Estimated by a model fitted to DFT

Crystal, Method, Work of separation [J/m²]
CaCN2(01-12) (R-3m) covered by GeTe(11-20) (R3m), estimated r2SCAN+rVV10, 0.38
Fm-3m CoO(100) on Ibam SiSe2(110), estimated r2SCAN+rVV10, 0.45
I4/mcm Hf2Ge(112) on I4/mmm NbPd3(112), estimated r2SCAN+rVV10, 3.98
P63/mmc PdTe(10-10) on P63/mmc Ta2GaC(0001), estimated r2SCAN+rVV10, 3.26